# Values estimated by a neural network for known or invented materials (not simulated directly)

compound & space group & method & energy of formation [eV/atom] \\
\hline
CoPd12Pt3 & P4/mmm & ML-DFT-r2SCAN & 0.0 \\